Estimates, from a fitted model

Columns: ML-estimated in-plane lattice constant [Å]; ML-estimated polycrystalline Young's modulus [GPa]; ML-estimated enthalpy of formation [eV per atom]
cubic Sr$_{0.4}$Mg$_{1.6}$Ge (Fm-3m), 5.94 95 -0.48
cubic TiIn$_3$Pt$_2$ (Fd-3m), 9.1 135 -0.61
hexagonal La$_3$HgAlS$_7$ (P6$_3$), 10.0 72 -1.9
tetragonal Rb$_4$Cl$_2$O (I4/mmm), 5.27 21.3 -1.8
P-3m1 GdAgMgAs2, 4.35 90 -0.9
cubic LaCo$_4$Sn$_3$Bi$_9$ (Im-3), 9.1 95 -0.13
tetragonal HfEuAu (I4mm), 5.20 77 -0.55
R-3m AlInCuO4, 3.87 176 -2.1
cubic TiNbVCr (F-43m), 5.27 130 -0.05
P63mc TmGeTe, 4.10 91 -1.0
cubic Cs$_2$NaIF$_6$ (Fm-3m), 8.8 32.0 -2.4
rhombohedral Sn$_{12}$Te (R-3m), 7.9 53 -0.08
rhombohedral CaAg$_4$Au$_2$ (R-3m), 6.6 76 -0.26
R-3m Nb3Sb7Au2, 5.50 123 -0.29
tetragonal Hg$_2$GeSiP$_4$ (I-4), 5.70 104 -0.12
rhombohedral Bi$_2$CdSe$_4$ (R-3m), 4.60 47.3 -0.41
tetragonal Zn$_2$SiSnN$_4$ (I-4), 4.68 233 -0.58
P63/mmc MoPtFe2, 3.97 315 -0.14
tetragonal MnBiAg$_2$ (P-4m2), 4.87 44.0 -0.01
hexagonal Tb$_6$As$_2$S (P-62m), 8.0 95 -1.3
cubic Yb$_4$C$_7$Sb$_6$ (Im-3m), 5.31 91 -0.19
Fd-3m Cr2MgSe4, 10.6 71 -0.9
tetragonal Pd$_{2.6}$In$_{0.7}$Ga$_{0.3}$ (I4/mmm), 4.00 150 -0.52
tetragonal Se$_2$O$_5$F$_2$ (P-42$_1$c), 7.2 21.3 -0.9
tetragonal CsPb (I4$_1$/acd), 12.1 14.6 -0.35
cubic Fe$_4$N$_6$O$_{13}$ (I-43m), 9.5 53 -0.66
I4mm CuIn3Tb, 4.57 86 -0.41
hexagonal Zr$_{0.2}$Hf$_{0.8}$VAl (P6$_3$/mmc), 5.42 167 -0.34
tetragonal Ca(GaC)$_2$ (I4/mcm), 3.66 201 -0.19
cubic Ho$_6$Zn$_{23}$Ge (Fm-3m), 8.7 127 -0.41
hexagonal MnFeGe (P6$_3$/mmc), 4.25 148 -0.15
tetragonal CaSmF$_6$ (P4$_2$/m), 6.7 80 -4.0